tetragonal Be3Si2GeTeO12 (#102), Be-on-Ge antisite, growth conditions most conducive to defect formation
functional: ML-r²SCAN with HSE06 band edges
remark: further charges may be stable
formation energy for EF in the middle of the band gap: 1.8 eV

Zn0.5Mg0.5Se0.5Te0.5/In0.0625Ga0.9375N0.1875Sb0.8125 heterojunction (substrate: AlAs0.3125P0.6875(001))
functional: ML-HSE06 with spin–orbit coupling
remark: this method failed a lab check
conduction band offset of the second layer with respect to the first layer: -0.3 eV

RaCu2O3 (I41/amd)
functional: ML-r²SCAN and HSE06
total (electronic + ionic) dielectric constant: 11

strontium(111)/vanadium monoboride (111) (CrB type) interface
functional: ML-r²SCAN+rVV10
remark: this method failed a lab check
separation work: 2.1 J m-2

monoclinic Cs9Cr31Te30 (#6)
functional: ML-r2SCAN
bulk resistivity at room temperature: 252 uOhm cm

K4TiTeSe3 (P21), (10-1) surface
functional: ML-r²SCAN+rVV10
ionization potential (IP): 4.0 eV

rhombohedral SrCuZn2 (#166)
functional: ML-PBEsol
G: 22 GPa

YAl18Ag6Sn4Rh3 (Immm)
functional: ML-r2SCAN
G: 48 GPa

orthorhombic zinc indate (ZnIn2O4) (#74), (011) surface, from the bulk band edges
functional: ML-HSE06
ionization potential (IP): 6.3 eV

ZrCr2 on AlGaN2(0001)
functional: ML-r2SCAN
interfacial energy σ: -0.5 J m-2

orthorhombic CaSc2Se4 (#66)
functional: ML-r²SCAN and r²SCAN+rVV10
total (electronic + ionic) dielectric constant: 19

amorphous hafnium gallium silicon oxide (Ga/(Hf+Ga+Si) = 0.36, Si/(Hf+Ga+Si) = 0.1)
functional: ML-r2SCAN
remark: a learned potential made the glass
static dielectric constant ε0: 14

GaAl3 (Pm-3m)
functional: ML-r2SCAN
remark: without LO-TO splitting
ω_max(Γ): 296 1/cm

Ti5Mo4Co (P4/mmm)
functional: ML-r2SCAN
G: 37 GPa

tetragonal TcSnO4 (#119), calculated at 300 K
functional: ML-r²SCAN+U
isotope-pure lattice thermal conductivity (LTC): 18 W m-1 K-1

triclinic GaC5NH5I3 (#2), Te-on-I substitution
functional: ML-HSE06
remark: further charges may be stable
(+/0) defect level above the top of the valence band: 0.8 eV

(110) cubic HoRu2Zn surface (#225)
functional: ML-RPBE
RPBE ΔE_ads(*O): -1.0 eV

triclinic Na3Cr2Pb2Br8Cl4 (#2)
functional: ML-r²SCAN+U+rVV10
predicted VBM–CBM gap: 1.0 eV

Zn0.9375Cd0.0625Se/In0.3125Ga0.6875P on ZnSe(110)
functional: ML-HSE06 with spin–orbit coupling
remark: this method failed a lab check
conduction band offset of the second layer with respect to the first layer: 0.2 eV

amorphous HfAlLiON (26.6 at.% Hf, 6.3 at.% Al, 4.1 at.% Li, 59.9 at.% O and 3.2 at.% N)
functional: ML-r²SCAN+rVV10
remark: a learned potential made the glass
elastic modulus (E): 147 GPa

Fe4Pd5 (I4/mmm), (103) surface
functional: ML-r2SCAN
surface energy per unit area: 1.8 J m-2

amorphous Si75Be19Mg6 oxide
functional: ML-r²SCAN with HSE06's shift
remark: a learned potential made the glass; this method failed a lab check
predicted optical band gap Eg from the Tauc plot: 7.1 eV

monoclinic Ta2VPt3Se9 (#11)
functional: ML-r²SCAN+rVV10
formation energy from the elements: -0.7 eV atom⁻¹

HfSc2Ti13N16 (Amm2), (001) surface
functional: ML-r2SCAN
OH adsorption energy (r2SCAN): -1.4 eV